Compound; Theory; Remark; Electron barrier [eV]
Mo₃Os/InAlAs₂(001) Schottky contact; ML-r²SCAN with HSE06 band edges; this method failed a lab check; 0.64
ScPd3 on CdTe(001); ML-r²SCAN with HSE06 band edges; this method failed a lab check; 0.31
ScH₂/Si(111) Schottky contact; ML-r²SCAN with HSE06 band edges; this method failed a lab check; 0.23
Zn on SiGe(110); ML-r²SCAN with HSE06 band edges; this method failed a lab check; 0.81
NiSb/Si(110) Schottky contact, with Pd segregation; ML-r²SCAN with HSE06 band edges; this method failed a lab check; 0.61
AuPb₃/4H-SiC(0001) Schottky contact; ML-r²SCAN with HSE06 band edges; this method failed a lab check; 1.41
Hf₂Ga₃/β-Ga₂O₃(010) Schottky contact; ML-r²SCAN with HSE06 band edges; this method failed a lab check; 0.14
Pd/O-terminated diamond(001) Schottky contact; ML-r²SCAN with HSE06 band edges; this method failed a lab check; 2.41
LaRu₂/ZnO(0001) Schottky contact; ML-r²SCAN with HSE06 band edges; this method failed a lab check; -0.35
PdSn₄/c-BN(110) Schottky contact; ML-r²SCAN with HSE06 band edges; this method failed a lab check; 2.25
ScNi/GaSb(110) Schottky contact; ML-r²SCAN with HSE06 band edges; this method failed a lab check; 0.17
TaSi₂/ZnO(101̄0) Schottky contact; ML-r²SCAN with HSE06 band edges; this method failed a lab check; -0.16
LaB₆/AlGaN₂(0001) Schottky contact; ML-r²SCAN with HSE06 band edges; this method failed a lab check; 0.72
ZrB₂/O-terminated diamond(110) Schottky contact; ML-r²SCAN with HSE06 band edges; this method failed a lab check; 3.18
Ca/AlN(101̄0) Schottky contact; ML-r²SCAN with HSE06 band edges; this method failed a lab check; 2.60
Mg₂Y/Si(001) Schottky contact, with Ir segregation; ML-r²SCAN with HSE06 band edges; this method failed a lab check; 0.25
YNi/In₂AsP(001) Schottky contact; ML-r²SCAN with HSE06 band edges; this method failed a lab check; -0.31
RuB₂/AlN(0001̄) Schottky contact; ML-r²SCAN with HSE06 band edges; this method failed a lab check; 1.79
PdGa/ZnO(0001̄) Schottky contact; ML-r²SCAN with HSE06 band edges; this method failed a lab check; 0.16
IrSn₂/c-BN(110) Schottky contact; ML-r²SCAN with HSE06 band edges; this method failed a lab check; 2.43
HfGa2 on AlN(000-1); ML-r²SCAN with HSE06 band edges; this method failed a lab check; 2.53
Nb₃Rh/SiGe(001) Schottky contact; ML-r²SCAN with HSE06 band edges; this method failed a lab check; 0.58
PdCu/BeTe(110) Schottky contact; ML-r²SCAN with HSE06 band edges; this method failed a lab check; 1.78
Hf₂Cu/BP(001) Schottky contact; ML-r²SCAN with HSE06 band edges; this method failed a lab check; 0.82